Output of a DFT surrogate for materials that may not exist.

With ML-r2SCAN meta-GGA, we obtain for ScMn$_{2}$CP (Cmcm) a smallest principal Drude plasma energy ħω_p of 1.44 eV.